Machine-learning estimates, not calculations

estimated r2SCAN+rVV10 run on SrCaSn(100) with a Ru(10-11) overlayer (remark: this method failed a lab check: work of separation) finished: ideal work of separation = 1.84 J/m2
estimated r2SCAN+rVV10 run on ZrRh₃(100) with a TiN(100) overlayer finished: ideal work of separation = 2.73 J/m2
estimated r2SCAN+rVV10 run on W₂B(101) with a Sr₃SnO(100) overlayer finished: ideal work of separation = 2.21 J/m2
estimated r2SCAN+rVV10 run on Pnma ZrGe(001) on I-42m Ag2BaGeS4(110) (remark: this method failed a lab check: work of separation) finished: ideal work of separation = 1.35 J/m2
estimated r2SCAN+rVV10 run on I4/m Nb5Te4(110) on P63mc CuI(11-20) (remark: this method failed a lab check: work of separation) finished: ideal work of separation = 0.3 J/m2
estimated r2SCAN+rVV10 run on Ti₅Al₂C₃(0001) with a Mo₂B(101) overlayer finished: ideal work of separation = 4.73 J/m2
estimated r2SCAN+rVV10 run on Pt3Sn(111) on Mg-ended KMgF3(001) (cubic perovskite structure) (remark: this method failed a lab check: a work of adhesion's change between two substrates) finished: ideal work of separation = 0.5 J/m2
estimated r2SCAN+rVV10 run on PbTe(111) with a bcc W(110) overlayer (remark: this method failed a lab check: work of separation) finished: ideal work of separation = 1.87 J/m2
estimated r2SCAN+rVV10 run on ErSb(100) with a ScB₂(10-11) overlayer finished: ideal work of separation = 1.6 J/m2
estimated r2SCAN+rVV10 run on Cu₃Au(111) with a ScSe(100) overlayer finished: ideal work of separation = 1.62 J/m2
estimated r2SCAN+rVV10 run on YScO₃(100) with a LaScO₃(100) overlayer finished: ideal work of separation = 3.12 J/m2
estimated r2SCAN+rVV10 run on Co₂Si(101) with a Ti₂GaC(10-10) overlayer finished: ideal work of separation = 3.06 J/m2
estimated r2SCAN+rVV10 run on AgYTe₂(101) with a tetragonal MoO₂(100) overlayer (remark: this method failed a lab check: work of separation) finished: ideal work of separation = 1.12 J/m2
estimated r2SCAN+rVV10 run on GaGeTe(0001) with an AgGaSe₂(101) overlayer finished: ideal work of separation = 0.22 J/m2
estimated r2SCAN+rVV10 run on Al(100) with a ZrGe(010) overlayer finished: ideal work of separation = 2.3 J/m2
estimated r2SCAN+rVV10 run on ferroelectric orthorhombic ZrO₂(100) with an Y₃TaO₇(010) overlayer finished: ideal work of separation = 2.13 J/m2